Rough figures, taken from calculations and perturbed at random.

The short answer is that the approximate hybrid DFT (HSE06) interface segregation energy E_seg with respect to bulk Si for H as an interstitial at the interface of Ge on Si(110) (1.59×10¹⁴ per cm²) is about 0.04 eV.
Estimated segregation energy E_seg from the Si0.25Ge0.75 interior for selenium replacing germanium or silicon at the interface between the Ge layer and the Si0.25Ge0.75(001) substrate (0.79×10¹⁴ per cm²) (remark: the alloy is an ordered stand-in) (approximate DFT (r2SCAN)): 0.00 eV.
System: Te in place of Ge or Si at the interface of Si0.5Ge0.5 on Si(111) (1.95×10¹⁴ per cm²) (remark: the alloy is an ordered stand-in); functional: approximate DFT (r2SCAN); segregation energy E_seg from the Si0.5Ge0.5 interior: -0.12 eV.
In this work, the interface segregation energy E_seg with respect to bulk Ge for O in an interfacial interstitial site of the GaAs/Ge(001) heterostructure (0.78×10¹⁴ per cm²) (remark: a nearly equal site gives another shift) at the approximate DFT (r2SCAN) level is -0.07 eV.
Approximate DFT (r2SCAN) puts the interface segregation energy E_seg with respect to bulk Ge for a substitutional Sn impurity (Ge or Si site) at the Ge-on-Si(001) interface (1.69×10¹⁴ per cm²) at about 0.0 eV.
With exchange and correlation described by approximate DFT (r2SCAN), the segregation energy E_seg from the InP interior for the In0.5Ga0.5As/InP(001) heterojunction with an interfacial Cu interstitial (0.72×10¹⁴ per cm²) is 0.0 eV.
